crystal, symmetry, system, functional, remark, result
I41/a BaWO4(001) on Pm-3m KMgF3(100), -, -, ML-r2SCAN+rVV10 with HSE06 band edges, -, valence-band edge of BaWO₄ above that of KMgF₃ 1.21 eV
GaSb/In₀.₃₁₂₅Al₀.₁₂₅Ga₀.₅₆₂₅P grown on GaAs(001), -, -, ML-HSE06+SOC, this method failed a lab check, valence-band edge of GaSb above that of In₀.₃₁₂₅Al₀.₁₂₅Ga₀.₅₆₂₅P 1.59 eV
Ca₄GeS₅, "I4, tetragonal", "S on the Ca site (S_Ca), under the most favorable growth conditions for the defect", ML-r2SCAN with HSE06 band edges, further charges may be stable, defect formation energy with E_F halfway between the VBM and CBM 1.81 eV
Ta₃B₄/CdSe(0001̄) Schottky junction, -, -, ML-r2SCAN with HSE06 band edges, this method failed a lab check, Schottky barrier height for electrons 0.14 eV